Estimated by a model fitted to DFT

rutile TiO2, Cu atom at an interstitial site beside substitutional Nb on the Ti sublattice by ML-predicted HSE06 => complex binding energy for total charge 0 0.17 eV
α-quartz SiO2, V_Si-F_i pair by ML-estimated HSE06 => energy lowering upon pairing, v_Si(0) + F_i(+1) → v_Si–F_i(+1) 2.89 eV
wurtzite GaN [P63mc], Zr on the Ga site beside a Ge_Ga substitution by surrogate HSE06 => neutral complex dissociation energy -0.38 eV
zinc-blende GaAs, 0 state of Zr(i) by ML-estimated r2SCAN => kinetic barrier to long-range diffusion 1.72 eV
2H-WSe2, Mg on W's site next to Nb on W's site by ML-HSE06 => association energy for Mg_W(0) + Nb_W(-1) + h⁺ → Mg_W–Nb_W(0) 0.48 eV
α-Al2O3, complex of a vacancy on the aluminum site and a manganese interstitial by ML-predicted HSE06 (remark: shallow levels aren't counted) => ε(-2/-3) above the valence band maximum 7.24 eV
c-BN, Ti on B's site next to interstitial Mn by ML-predicted HSE06 => binding energy (positive if they attract) (Fermi level at the conduction band's bottom) 1.56 eV
diamond, mobile interstitial B with charge +3 by ML-predicted HSE06 => activation energy for migration 1.25 eV
CuAu-I ordered InGaAs2, nearest-neighbor pair of an O atom at an interstitial site and Ta in place of one Ga atom, an ordered alloy by ML-estimated HSE06 (remark: shallow levels aren't counted) => ε(+2/+1) − E_V 0.4 eV
zinc-blende InP [F-43m], Al on In's site next to Be on In's site by surrogate HSE06 => pair binding energy at total charge -1 -0.06 eV
zinc-blende SiGe, Ag substituting for Ge directly beside S at a site normally held by Si, an ordered alloy by ML-estimated HSE06 (remark: shallow levels aren't counted) => energy of the 0/-1 transition above the valence band top 0.87 eV
monoclinic ZrO2, Ca on Zr's site next to S on O's site by ML-predicted HSE06 (remark: shallow levels aren't counted) => thermodynamic charge transition level (0/-2) from the valence band 2.51 eV
bixbyite In2O3 [Ia-3], complex of the Si-on-In substitution and a single Si atom replacing O at nearest-neighbour separation by ML-predicted HSE06 (remark: shallow levels aren't counted) => location of ε(+1/0) above the valence band edge 2.35 eV
alpha-quartz GeO2 [P3121], complex of a Mg_Ge substitution and interstitial Na by surrogate HSE06 (remark: shallow levels aren't counted) => ε(0/-1) − E_V 2.16 eV
polar orthorhombic HfO2, Sn on the Hf sublattice in the first coordination shell of La on the Hf sublattice by ML-predicted HSE06 => energy released by the reaction La_Hf(+1) + Sn_Hf(0) → La_Hf–Sn_Hf(+1) 0.28 eV
rutile SnO2, Ag on Sn's site next to interstitial Fe by ML-HSE06 (remark: shallow levels aren't counted) => ε(+1/0) above the valence band maximum 1.29 eV
zinc-blende GaP, nearest-neighbour pair of C on the Ga sublattice and Nb at a site normally held by Ga by surrogate HSE06 (remark: shallow levels aren't counted) => +3/+2 ionization level above the VBM 0.26 eV
orthorhombic Si2N2O, complex of a Ga atom occupying a Si site and substitutional Te on the N sublattice by ML-HSE06 => binding energy with pair and constituents neutral 5.72 eV
ZnTe [F-43m], La migration by the vacancy mechanism, zinc-blende, on Zn's site, paired with a vacancy of Zn, charge -1 by surrogate r2SCAN => activation energy for migration 1.63 eV
bcc Mo, vacancy-assisted Sb on Mo sites (with V_Mo) by surrogate r2SCAN => migration barrier 1.66 eV
Ga2O3 [C2/m], H interstitial carrying total charge -1, β-phase by ML-predicted r2SCAN => migration enthalpy 0.69 eV
silicon, Bi_Si-Co_i complex by estimated HSE06 => energy lowering upon pairing, Bi_Si(+1) + Co_i(+1) → Bi_Si–Co_i(+2) -0.42 eV
BAs [F-43m], 0 state of interstitial Se atoms, zinc-blende by estimated r2SCAN => rate-limiting migration barrier 1.6 eV
fcc Ag, vacancy-assisted Cr on Ag sites (with V_Ag) by surrogate r2SCAN => rate-limiting migration barrier 0.58 eV